However they are worded, all statements below give machine-learned estimates of the named method's results, not calculations or measurements. Some random noise has been added.

Within surrogate r2SCAN meta-GGA, the work of separation (relaxed, with the impurity staying on whichever surface gives the lower energy) for the Cr(110)/SiO2(111) (α-cristobalite structure) junction incorporating a sheet density of 1.3e15 N atoms per cm² (remark: not checked against measurements) comes to about 0.31 J/m^2.
Surrogate r2SCAN meta-GGA puts the relaxed separation energy per unit area for Tl(0001) on PtCoO2(11-20) (delafossite structure) with a sheet density of 1.3e15 S atoms per cm² where the two meet (remark: not checked against measurements) at about 0.7 J/m^2.
For the interface between Os(0001) and TaN(10-11) (ε-TaN structure) containing Zr at 1.8 atoms per nm² (remark: not checked against measurements), surrogate r2SCAN meta-GGA gives the relaxed separation work (lower of the values for leaving the impurity on the film or on the substrate) as 2.1 J/m^2.
What does surrogate r2SCAN+rVV10 give for the work of adhesion (energy per area to part the interface into relaxed surfaces, leaving the impurity where the energy is lower) of a layer of Cu(111) on a substrate of LaScO3(100) (orthorhombic perovskite structure) with a sheet density of 5.1e14 H atoms per cm² sandwiched between them (remark: this method failed a lab check: a work of adhesion's change between two substrates)? about 1.1 J/m^2.
According to surrogate r2SCAN+rVV10, the interfacial work of separation (both surfaces relaxed, impurity retained by the one that binds it more strongly) for Cr(110) on LaScO3(100) (orthorhombic perovskite structure) with H at an areal density of 12.0 nm^-2 where the two meet (remark: this method failed a lab check: a work of adhesion's change between two substrates) equals 1.2 J/m^2.
Note that the surrogate r2SCAN meta-GGA relaxed separation work for Ir(111) deposited over Ti at a coverage of 0.20 ML on SrF2(110) (fluorite structure) (remark: not checked against measurements) is 1.8 J/m^2.
Result for the Cu(001)/RuB2(110) (ruthenium diboride structure) interface with N at 12.5 atoms per nm² (remark: this method has passed no lab check, and failed one on pairs that react), surrogate r2SCAN+rVV10 level, interfacial work of separation: about 2.7 J/m^2.
Entry for Li(110) in contact with Ta2C(0001) (anti-CdI2 structure) across an interface containing a sheet density of 7.4e14 C atoms per cm² (remark: this method has passed no lab check, and failed one on pairs that react): surrogate r2SCAN+rVV10 film-substrate work of separation (including relaxation, with the impurity remaining on the surface where it is more stable) = 3.1 J/m^2.
If you need the relaxed separation work for Bi(0001) on PtSi(111) (MnP structure) with 1.2e15 H atoms per square centimetre where the two meet (remark: not checked against measurements), surrogate r2SCAN meta-GGA gives 0.1 J/m^2.
[surrogate r2SCAN+rVV10] The relaxed separation energy per unit area for a film of Cu(111) on CaO(001) (rock salt structure) with C at a coverage of 0.27 ML at the interface (remark: this method failed a lab check: a work of adhesion's change between two substrates) is about 1.0 J/m^2.
With the surrogate r2SCAN meta-GGA functional, the work of separation (relaxed, with the impurity staying on whichever surface gives the lower energy) for a layer of Ir(111) on a substrate of Pd2Si(0001) (Fe2P structure) with 1/2 ML of Si sandwiched between them (remark: not checked against measurements) works out to 2.5 J/m^2.
For a system consisting of Hf-terminated SrHfO3(101) (orthorhombic perovskite structure) covered first with 3/4 ML of H and then with Sn(100) (remark: not checked against measurements), the surrogate r2SCAN meta-GGA separation energy per unit area (after relaxation, impurity kept on the side that minimizes the energy) is about 0.2 J/m^2.
Method: surrogate r2SCAN+rVV10; property: interfacial work of separation; structure: Cr(110) in contact with Si2N2O(010) (sinoite structure) across an interface containing 12.8 atoms/nm² of C (remark: this method failed its lab check); value: about 1.63 J/m^2.
The entry for a film of Ni(111) on ZrO2(100) (polar orthorhombic hafnia structure) with 6.5e14 atoms/cm² of C at the interface (remark: not checked against measurements) records the surrogate r2SCAN meta-GGA relaxed work of separation (cost per unit area of detaching the film, with the impurity on the more favourable face) as 1.11 J/m^2.
With the surrogate r2SCAN+rVV10 functional, the relaxed adhesion energy (work per area to split the interface, minimized over which surface keeps the impurity) for Sn(100) on Ta-terminated TaB2(0001) (aluminium diboride structure) with O at 10.1 atoms per nm² trapped beneath the film (remark: this method has passed no lab check, and failed one on pairs that react) works out to about 0.7 J/m^2.
We report the surrogate r2SCAN+rVV10 interfacial work of separation (both surfaces relaxed, impurity retained by the one that binds it more strongly) for the Nb(110)/Ta2B(101) (CuAl2 structure) boundary decorated with Si at an areal density of 5.7 nm^-2 (remark: this method has passed no lab check, and failed one on pairs that react) as 3.9 J/m^2.
